Estimates from a network trained on simulations for real and hypothetical materials (not calculations):

face-centered cubic Pt (111) deposited on monoclinic HgCdO₂ (111̄), coincidence cell 2
functional: ML-r2SCAN+rVV10 with HSE06 band edges
remark: this method failed a lab check
p-type Schottky barrier: 1.5 eV